crystal, space group, case, functional, remark, result
Si (silicon), No. 227, substitutional Ni (NiSi), "an ML model of the study of a defect (r2SCAN, against HSE06's band edges)", further charges may be stable, "E_form (mid-gap Fermi level, growth conditions favoring the defect) 2.3 eV"
SrAl2O4 (strontium aluminate), No. 4, "Cl replacing O (ClO), at the chemical potential limit most favorable to the defect", ML-r2SCAN with HSE06 band edges, further charges may be stable, defect formation energy E^f for a mid-gap Fermi level 1.2 eV